Q: What does ML-r2SCAN+rVV10 give for Ca₃BiN(110) with an InGaP₂(112) [zincblende (110)] overlayer (remark: this method failed a lab check)?
A: The work of separation is 0.75 J/m^2.